Machine-learning estimates, not calculations

{"formula": "hexagonal MoC(11-20)/cubic Cu(100) interface", "xc": "ML-estimated r2SCAN+rVV10", "work of separation [J m⁻²]": 3.4}
{"formula": "cubic Nb3Te(100)/hexagonal LaZn5(10-10) interface", "xc": "ML-estimated r2SCAN+rVV10", "work of separation [J m⁻²]": 2.9}
{"formula": "cubic InTe(110)/cubic VIr3(110) interface", "xc": "ML-estimated r2SCAN+rVV10", "work of separation [J m⁻²]": 2.8}
{"formula": "P4/mmm CoPt(001) on I4/mmm PbF4(001)", "xc": "ML-estimated r2SCAN+rVV10", "remark": "this method failed a lab check: work of separation", "work of separation [J m⁻²]": 2.6}
{"formula": "Ti-ended PbTiO3(100) (tetragonal perovskite structure)/TiN(001) interface", "xc": "ML-estimated r2SCAN+rVV10", "remark": "this method failed a lab check: a work of adhesion's change between two substrates", "work of separation [J m⁻²]": 1.8}
{"formula": "hexagonal Lu(10-11)/cubic Yb(111) interface", "xc": "ML-estimated r2SCAN+rVV10", "work of separation [J m⁻²]": 2}
{"formula": "I41md NbP(103) on P21/m NbSe3(10-1)", "xc": "ML-estimated r2SCAN+rVV10", "work of separation [J m⁻²]": 0.6}
{"formula": "orthorhombic PbBr2(001)/rhombohedral MgB9N(0001) interface", "xc": "ML-estimated r2SCAN+rVV10", "work of separation [J m⁻²]": 0.6}
{"formula": "Pb(001) on C(111) (diamond structure)", "xc": "ML-estimated r2SCAN+rVV10", "remark": "this method failed its lab check", "work of separation [J m⁻²]": 0.5}
{"formula": "NiSi(111) (MnP structure)/In(101) interface", "xc": "ML-estimated r2SCAN+rVV10", "remark": "this method has passed no lab check, and failed one on pairs that react", "work of separation [J m⁻²]": 1.8}
{"formula": "rhombohedral HgIn(10-14)/orthorhombic SrH2(001) interface", "xc": "ML-estimated r2SCAN+rVV10", "remark": "this method failed a lab check: work of separation", "work of separation [J m⁻²]": 0.8}
{"formula": "Pm-3m YAg(100) on Pm-3n V3Sb(111)", "xc": "ML-estimated r2SCAN+rVV10", "work of separation [J m⁻²]": 3.1}